ML estimates for materials that may not exist (not simulated directly).

Within ML-r2SCAN with HSE06 band edges, an O monovacancy in Li2O4Zn3 (P-4m2) (in the growth that favours it most) (remark: further charges may be stable) is found to have a formation energy with the Fermi level at midgap of 0.7 eV.

A Te antisite on the Ge site in Ge8STe7 (R3m) (in the growth that favours it most) was studied in ML-r2SCAN+rVV10 with HSE06 band edges (remark: further charges may be stable), where its formation energy with the Fermi level at midgap equals 1.1 eV.

Within ML-r2SCAN with HSE06 band edges, In incorporated on the Ca sublattice in AlCaO6SiY (Pc) (in the growth that favours it most) (remark: further charges may be stable) is found to have a formation energy with the Fermi level at midgap of 1.1 eV.

A S monovacancy in AgInP4S6 (P3) (in the growth that favours it most) was studied in ML-r2SCAN with HSE06 band edges (remark: further charges may be stable), where its formation energy with the Fermi level at midgap equals 0.8 eV.

The H interstitial in PbSe (Cmcm) was studied in an ML model of the study of a defect (r2SCAN+rVV10, against HSE06's band edges) (remark: further charges may be stable), where its ΔE_f of the defect at midgap under optimal growth conditions for its formation equals 1.4 eV.

Within ML-r2SCAN with HSE06 band edges, Mn incorporated on the Ge sublattice in GeO6S2 (P2_1/c) (in the growth that favours it most) (remark: further charges may be stable) is found to have a formation energy with the Fermi level at midgap of 0.8 eV.

Sb incorporated on the O sublattice in Bi12O20Sn (I23) (in the growth that favours it most) was studied in ML-r2SCAN with HSE06 band edges (remark: further charges may be stable), where its formation energy with the Fermi level at midgap equals 3.3 eV.

Within ML-r2SCAN+rVV10 with HSE06 band edges, F on Se's site in Zn4TeSe3 (R3m) (in the growth that favours it most) (remark: further charges may be stable) is found to have a formation energy with the Fermi level at midgap of 1.5 eV.

An O monovacancy in Ac2O7Si2 (C2/m) (in the growth that favours it most) was studied in ML-r2SCAN with HSE06 band edges (remark: further charges may be stable), where its formation energy with the Fermi level at midgap equals 0.4 eV.

Cd incorporated on the In sublattice in AsIn2Sb (I-42d) was studied in an ML model of the study of a defect (r2SCAN+rVV10, against HSE06's band edges) (remark: further charges may be stable), where its ΔE_f of the defect at midgap under optimal growth conditions for its formation equals 0.5 eV.

H incorporated on the S sublattice in Ag2Al2S3Se (C2) (in the growth that favours it most) was studied in ML-r2SCAN with HSE06 band edges (remark: further charges may be stable), where its formation energy with the Fermi level at midgap equals 1.8 eV.

Within ML-r2SCAN with HSE06 band edges, an O monovacancy in O4SbV (I4_1/a) (in the growth that favours it most) (remark: further charges may be stable) is found to have a formation energy with the Fermi level at midgap of 0.8 eV.

Within ML-r2SCAN with HSE06 band edges, Li on Sr's site in Sr3W2O9 (C2/c) (in the growth that favours it most) (remark: further charges may be stable) is found to have a formation energy with the Fermi level at midgap of 1.1 eV.

A Fe antisite on the Rh site in CuFeRh4S8 (F-43m) (in the growth that favours it most) was studied in ML-r2SCAN with HSE06 band edges (remark: further charges may be stable), where its formation energy with the Fermi level at midgap equals 0.4 eV.

Au incorporated on the Be sublattice in BeS (F-43m) was studied in an ML model of the study of a defect (r2SCAN, against HSE06's band edges) (remark: further charges may be stable), where its ΔE_f of the defect at midgap under optimal growth conditions for its formation equals 1.9 eV.

A S monovacancy in Mg2SSe (Cm) (in the growth that favours it most) was studied in ML-r2SCAN+rVV10 with HSE06 band edges (remark: further charges may be stable), where its formation energy with the Fermi level at midgap equals 1.3 eV.

Si incorporated on the vanadium sublattice in O4VY (I4_1/a) was studied in an ML model of the study of a defect (r2SCAN, against HSE06's band edges, with one trapped carrier's self-interaction removed) (remark: further charges may be stable), where its ΔE_f of the defect at midgap under optimal growth conditions for its formation equals 0.4 eV.

F incorporated on the O sublattice in O25P6Si5 (R-3) (in the growth that favours it most) was studied in ML-r2SCAN with HSE06 band edges (remark: further charges may be stable), where its formation energy with the Fermi level at midgap equals 1.3 eV.

Ga incorporated on the Ge sublattice in As4BaCaGe4Sb4Zn2 (P-1) was studied in an ML model of the study of a defect (r2SCAN, against HSE06's band edges) (remark: further charges may be stable), where its ΔE_f of the defect at midgap under optimal growth conditions for its formation equals 0.0 eV.

Within ML-r2SCAN+rVV10 with HSE06 band edges, N incorporated on the S sublattice in Au2BaS4Sn (C222_1) (in the growth that favours it most) (remark: further charges may be stable) is found to have a formation energy with the Fermi level at midgap of 3.4 eV.

Within ML-r2SCAN with HSE06 band edges, Sb incorporated on the Ge sublattice in triclinic CaGe2O5 (in the growth that favours it most) (remark: further charges may be stable) is found to have a formation energy with the Fermi level at midgap of -0.2 eV.

A F antisite on the N site in Ca2FN (Fd-3m) (in the growth that favours it most) was studied in ML-r2SCAN with HSE06 band edges (remark: further charges may be stable), where its formation energy with the Fermi level at midgap equals 0.0 eV.

Interstitial Te in ZnCd3Te4 (I-42m) (in the growth that favours it most) was studied in ML-r2SCAN+rVV10 with HSE06 band edges (remark: further charges may be stable), where its formation energy with the Fermi level at midgap equals 1.8 eV.

Te incorporated on the P sublattice in MgP4 (P4_12_12) (in the growth that favours it most) was studied in ML-r2SCAN with HSE06 band edges (remark: further charges may be stable), where its formation energy with the Fermi level at midgap equals 1.3 eV.

Within an ML model of the study of a defect (r2SCAN, against HSE06's band edges), the Cu interstitial in Ge2Hf3O12Si (C2/c) (remark: further charges may be stable) is found to have a ΔE_f of the defect at midgap under optimal growth conditions for its formation of 3.8 eV.

Within ML-r2SCAN+rVV10 with HSE06 band edges, Mg on Te's site in MgWTeO6 (P21212) (in the growth that favours it most) (remark: further charges may be stable) is found to have a formation energy with the Fermi level at midgap of 2.6 eV.

Si incorporated on the Ga sublattice in GaInO4Zn (R3m) (in the growth that favours it most) was studied in ML-r2SCAN with HSE06 band edges (remark: further charges may be stable), where its formation energy with the Fermi level at midgap equals -0.6 eV.

Within ML-r2SCAN with HSE06 band edges, interstitial Au in CdTi3O8 (C2/c) (in the growth that favours it most) (remark: further charges may be stable) is found to have a formation energy with the Fermi level at midgap of 2.9 eV.

Within ML-r2SCAN with HSE06 band edges, P incorporated on the Po sublattice in O8PoSe7Zr8 (R3) (in the growth that favours it most) (remark: further charges may be stable) is found to have a formation energy with the Fermi level at midgap of 0.5 eV.

F incorporated on the O sublattice in BaHIO (Pnma) (in the growth that favours it most) was studied in ML-r2SCAN+rVV10 with HSE06 band edges (remark: further charges may be stable), where its formation energy with the Fermi level at midgap equals 2.5 eV.

Within ML-r2SCAN with HSE06 band edges, Mg on In's site in InAlHfO5 (P2/m) (in the growth that favours it most) (remark: further charges may be stable) is found to have a formation energy with the Fermi level at midgap of 0.6 eV.

Tb incorporated on the Li sublattice in GaLiO8W2 (P2/c) (in the growth that favours it most) was studied in ML-r2SCAN with HSE06 band edges (remark: further charges may be stable), where its formation energy with the Fermi level at midgap equals -1.2 eV.